Machine-learning estimates, not calculations

the Ag3Sn(100)/Ta2C(10-10) interface was studied in estimated r2SCAN+rVV10, where its ideal work of separation equals 3.5 J/m^2.
Within estimated r2SCAN+rVV10, the Ca2SiO4(010)/PrAlO3(01-12) interface is found to have an ideal work of separation of 2.2 J/m^2.
P213 ZrOS(100) on F-43m GaAs(100) was studied in estimated r2SCAN+rVV10, where its ideal work of separation equals 2.2 J/m^2.
Within estimated r2SCAN+rVV10, the Co2FeAl(110)/PtSb(10-10) interface is found to have an ideal work of separation of 2.6 J/m^2.